Learned estimates of DFT results for materials that may not exist

[ML-HSE06] B13H38C13N3Cl3O10 [P-1, no. 2] (remark: without LO-TO splitting): highest phonon wavenumber at q = 0 (without LO–TO splitting) = 3546 cm^-1
[ML-r2SCAN+rVV10] PdP2S6 (11-1) surface [C2, no. 5]: surface energy per unit area = 0.31 J m⁻²
[ML-r2SCAN+rVV10] Nd2Mn3Te3O18 [R-3c], neutral O vacancy, O-rich: defect formation enthalpy ΔHf = 2.69 eV
[ML-r2SCAN+rVV10 with HSE06 band edges] TiN(100)–monolayer WS2 interface (remark: this method failed a lab check): ΦBn = 0.12 eV
[ML-r2SCAN] Ti3InC [Pm-3m, no. 221]: predicted E_gap = 0.00 eV
[an ML model of a dielectric-dependent hybrid + spin-orbit coupling] β-(In0.125Ga0.875)2O3/β-(Al0.375Ga0.625)2O3 heterojunction on a (−201) β-Al0.5In0.25Ga1.25O3 substrate (remark: this method failed a lab check): conduction band offset ΔEc (positive if lower in β-In0.25Ga1.75O3) = 0.57 eV
[ML-r2SCAN+D3] amorphous Si26As17Se57 (remark: a learned potential made the glass): formation energy E_f = -0.27 eV atom⁻¹
[ML-r2SCAN+rVV10] Fr8Ni3Sb6Ru2Pt [Cmcm, no. 63] (remark: without LO-TO splitting): highest phonon wavenumber at q = 0 (without LO–TO splitting) = 293 cm^-1
[ML-r2SCAN with HSE06's shift] Ag35Ga21Se30S14 glass (remark: a learned potential made the glass; this method failed a lab check): predicted Tauc band gap = 1.35 eV
[ML-r2SCAN with HSE06's shift] 29.7P2O5-26.6Ta2O5-34.4ZnO-9.4SrO glass (mol%) (remark: a learned potential made the glass; this method failed a lab check): predicted Tauc band gap = 5.12 eV
[ML-r2SCAN] 41.1Al2O3-20.2P2O5-38.7CaO glass (mol%) (remark: a learned potential made the glass): ε(0) = 7.7
[ML-r2SCAN+U] NaBa4Pu3O12 [C2/m]: electron effective mass m* = 18.4 m₀
[ML-r2SCAN] LiGaMo2O8 [Pnma, no. 62]: electron effective mass m* = 5.6 m₀
[ML-r2SCAN] Pd3Cu–amorphous HfO2 interface (remark: a learned potential made the glass): work of separation with slabs frozen at the interface geometry = 1.36 J m⁻²
[ML-r2SCAN] FeSb4Pd7Au6 [P2_1/m, no. 11]: room-temperature resistivity = 35.4 μΩ·cm
[ML-r2SCAN+rVV10] Bi2AlS4I [C2/m, no. 12]: hole mass = 0.76 m₀